Estimates from a network trained on simulations for possibly hypothetical materials:

| Formula | Theory | Remark | Predicted optical gap E_opt from Tauc extrapolation [eV] |
|---|---|---|---|
| melt-quenched amorphous Ge₁₀In₃₆Se₅₄ | ML-r²SCAN with HSE06's shift | a learned potential made the glass; this method failed a lab check | 1.16 |